Machine-learning estimates, not calculations

Formula & Space group & Case & Theory & Result \\
\hline
4H-SiC & - & Cl_C substitution next to a S atom occupying a C site & ML-HSE06 & binding energy in the neutral charge state 0.72 eV \\
alpha-quartz SiO2 & P3221 & Al in place of one Si atom next to substitutional N on the O sublattice & ML-HSE06 & energy lowering upon pairing, Al_Si(0) + N_O(+1) → Al_Si–N_O(+1) 1.93 eV \\
hexagonal La$_2$O$_3$ & P$\bar{3}$m1 & P substitutional on O complexed with the vanadium interstitial & surrogate DFT-HSE06 & E$_{bind}$ (positive means attraction) for P$_{O}$′ + vanadium$_{i}^{••}$ -> (P$_{O}$–vanadium$_{i}$)$^{•}$ 1.15 eV \\
o-HfO2 & Pca21 & substitutional Ni on the Hf site and the Ti_Hf substitutional defect side by side & ML-predicted HSE06 & binding energy (positive if they attract) (Ni_Hf(-1) + Ti_Hf(0) → Ni_Hf–Ti_Hf(-1)) 0.23 eV \\
β-Ga2O3 & - & Ti on Ga's site next to interstitial Li & ML-HSE06 & binding energy with the Fermi level at the conduction band's bottom 0.03 eV \\
α-Al2O3 & - & substitutional titanium on the aluminum sublattice beside beryllium substituting for aluminum & estimated HSE06 & binding energy of the neutral pair 3.66 eV \\
quartz-type GeO2 & - & Be in place of one Ge atom paired with N substituting for O & ML-HSE06 & fixed-charge binding energy for Be_Ge(0) + N_O(+2) → Be_Ge–N_O(+2) 3.48 eV \\
B4 ZnO & - & V_O-C_i pair & surrogate HSE06 & binding energy (positive if they attract) (v_O(0) + C_i(0) → v_O–C_i(0)) 1.08 eV \\